According to ML-r2SCAN, Ga2SnWO6 [Pnn2] (temperature: 300 K) has a lattice thermal conductivity κ_l in the absence of isotopic disorder of 2.64 W/m·K.
According to ML-r2SCAN+rVV10, Hf0.83Si0.17O0.819N0.787 glass (remark: a learned potential made the glass) has an elastic modulus of 161 GPa.
According to ML-r2SCAN, the (013) facet of Mo3Zn2Si4 [Immm] has a vacuum work function of 4.56 eV.
According to ML-r2SCAN, LaYCd4 [P6/mmm] has a resistivity ρ at 300 K of 40.0 uOhm cm.
According to an ML model of a dielectric-dependent hybrid+SOC, the silver tantalate/silver antimonate interface, coherently strained to (001)-oriented SrTiO3 (remark: this method failed a lab check) has a VBO (AgTaO3 − AgSbO3) of -0.06 eV.
At the ML-r2SCAN level, amorphous Si56Ta35Zr9 oxide (remark: a learned potential made the glass) shows a static dielectric constant of 8.1.
At the ML-r2SCAN with HSE06 band edges level, an In antisite on the Ag site (In(Ag)) in Ag2HgIn2S5 [Cm] (remark: further charges may be stable) shows a trap level E_t − E_v (+/0) of 0.90 eV.
According to ML-r2SCAN with HSE06 band edges, ScRh on gallium nitride (000-1) (remark: this method failed a lab check) has an E_c − E_F at the interface of 0.79 eV.
According to an ML model of a dielectric-dependent hybrid+SOC, the β-Al0.75In0.25GaO3/β-Al0.5In0.5GaO3 interface, coherently strained to (010)-oriented β-Ga2O3 (remark: this method failed a lab check) has a VBO (β-Al0.75In0.25GaO3 − β-Al0.5In0.5GaO3) of -0.20 eV.
At the ML-r2SCAN level, a neutral N vacancy (V(N)) in Mg4ZrN4 [I4/m] (N-rich growth conditions) shows an energy of formation of 2.89 eV.
According to an ML model of an optimally tuned hybrid with spin-orbit coupling, magnesium germanium nitride (MgGeN2) [R-3m] has a predicted electronic band gap of 4.15 eV.
According to ML-r2SCAN with HSE06 band edges, a F dopant on an O site (F(O)) in Y2Mo4O15 [P21/c] (remark: further charges may be stable) has an acceptor ionization energy (0/-) of 4.82 eV.